ML-BEEF-vdW, on RPBE's structures predicts that the ZrGa$_4$(110) surface (space group Im-3m) has an E$_{ads}$(O) from BEEF-vdW of -0.98 eV. ML-DFT-r2SCAN predicts that the Sr$_2$Ti$_3$Nb$_2$N$_4$(0001) surface (space group R-3m) has a r²SCAN ΔE$_{ads}$(O) of -1.90 eV. ML-DFT-r2SCAN predicts that the (001) surface of PdIrGaIn (space group P21) has a r²SCAN ΔE$_{ads}$(H) of -0.43 eV. an ML model of the study of adsorption in HSE06 (starting from r2SCAN's structures) predicts that the P$_2$TeO$_6$(100) surface (space group P4$_2$/mnm) has an adsorption energy E$_{ads}$ of H at the HSE06 level of 0.15 eV. an ML model of the study of adsorption in HSE06 (starting from r2SCAN+rVV10's structures) gives the Zn$_5$Al$_2$S$_8$(20-1) surface (space group C2) an adsorption energy E$_{ads}$ of O at the HSE06 level of 1.77 eV. an ML model of the study of adsorption in HSE06 (starting from r2SCAN's structures) predicts that the ZnSrO$_2$(10-17) surface (space group R3) has an adsorption energy E$_{ads}$ of H at the HSE06 level of -0.16 eV. ML-DFT-r2SCAN predicts that the Zn$_7$HfFe$_2$(110) surface (space group I4/mmm) has a r²SCAN ΔE$_{ads}$(O) of -1.50 eV. an ML model of the study of adsorption in HSE06 (starting from r2SCAN's structures) predicts that the (100) surface of Ru63Zn (space group Fmm2) has an adsorption energy E$_{ads}$ of F at the HSE06 level of -0.47 eV.